# Learned estimates of DFT results for possibly hypothetical materials (not calculations)

According to ML-r2SCAN+U, Zn₄Sr₅Se₃O₁₈ (C2/c) has a formation energy of -1.9 eV/atom.